Neural-network predictions for materials that may not exist (not first-principles results).

[ML-r2SCAN+rVV10] Ta(110)/Cd(0001) stack: junction contact potential = 1.01 eV
[ML-r2SCAN+rVV10] PrPt2(111)/Fe4N(110) stack: junction contact potential = -0.10 eV
[ML-r2SCAN+rVV10] LiZn(111)/Mo2B(101) stack, coincidence cell 2: junction contact potential = -1.15 eV
[ML-r2SCAN+rVV10] C2/m Sr2Ru3O10(10-1) on Pmn21 WTe2(001): junction contact potential = 0.79 eV
[ML-r2SCAN+rVV10] PtSe2(0001)/Zr(0001) stack: junction contact potential = 0.51 eV
[ML-r2SCAN+rVV10] VRh3(111)/Mg(0001) stack, coincidence cell 2: junction contact potential = 1.30 eV
[ML-r2SCAN+rVV10] Rh(111)/YGa2(0001) stack, coincidence cell 3: junction contact potential = 1.29 eV
[ML-r2SCAN+rVV10] Pd2B(101)/Ru(0001) stack: junction contact potential = 0.02 eV